{"formula": "TiN (100)/Ca3V2O8 (11-2)", "xc": "ML-r2SCAN+rVV10 with HSE06 band edges", "remark": "this method failed a lab check", "electron Schottky barrier [eV]": 0.5}